Surrogate-model predictions

Formula	Theory	Remark	Work of separation [J/m²]
tetragonal IrO2(101)/tetragonal ZrSiS(001) junction	estimated r2SCAN+rVV10	-	1.18
Fm-3m TaC(100) on P4/mbm V3B2(110)	estimated r2SCAN+rVV10	-	4.79
TaSi2(0001) (C40 type) with a Ca(001) overlayer	estimated r2SCAN+rVV10	this method has passed no lab check, and failed one on pairs that react	1.99
I-43d Y2C3(110) on Fddd Ag2SeO4(011)	estimated r2SCAN+rVV10	this method failed a lab check: work of separation	3.28
tetragonal MoB(001)/cubic PbTiO3(110) junction	estimated r2SCAN+rVV10	this method failed a lab check: work of separation	1.69
AlF3(01−12) (rhombohedral trifluoride type) with a Cu3Au(111) overlayer	estimated r2SCAN+rVV10	this method failed a lab check: a work of adhesion's change between two substrates	0.38
hexagonal Cd(0001)/cubic ZnSe(111)A junction	estimated r2SCAN+rVV10	this method failed a lab check: work of separation	0.63
monoclinic Pd5B2(201)/orthorhombic CaAg(010) junction	estimated r2SCAN+rVV10	-	2.5